Estimates from a network trained on simulations for possibly hypothetical materials

Within ML-r2SCAN+U, BaCo3H2O10V2 (R-3m) is found to have a hole mass (along c) of 9 m_e.

Within ML-r²SCAN, the (010) surface of La3ZrMn2Cr9Si8 (Cmmm) is found to have a tensile surface stress averaged over directions of 0.6 N/m.

Within ML-r²SCAN, Ba3MgSn3 (I4/mmm) is found to have a resistivity times mean free path along best axis of 78 ×10⁻¹⁶ Ω m².

Pd9Sb2Sn (P4/mmm) was studied in ML-r²SCAN, where its rms Fermi velocity equals 3.7 ×10⁵ m/s.

Within ML-r²SCAN, CoFeLa6Mg2 (R3m) is found to have a width of hyperbolic range of 0.00 eV.

Within ML-r²SCAN, SrNiRuGe (R3m) is found to have an interband ε2 (0.5 eV) of 25.

Within ML-r2SCAN + spin-orbit coupling, Rb3Y2ScTe6 (C2/m) is found to have a r2SCAN gap with the coupling of 1.2 eV.

Mn3O8Si (Pmc2_1) was studied in ML-r2SCAN+U, where its highest longitudinal phonon frequency at gamma equals 865 cm-1.

Cs2MnNp6O27U3 (P4_2/m) was studied in ML-r2SCAN+U, where its distance to the next valence band of its spin equals 0.02 eV.

Bi6O20P4Zn (P1) was studied in ML-r²SCAN, where its distance to the next valence band equals 0.03 eV.

Within ML-r2SCAN shifted to the HSE06 gap, LuCrO3 (R3c) is found to have a refractive index at 589 nm (across c) of 2.2.

Ba2GdO4 (I4/mmm) was studied in ML-r²SCAN, where its spin polarisation at Fermi level equals 97 %.